Estimated by a model fitted to DFT

Task: estimate the surrogate r²SCAN+rVV10 result for the interface between Na(110) and Si-ended V3Si(111) (remark: this method has passed no lab check, and failed one on pairs that react).
Answer: work of separation 1.27 J m⁻²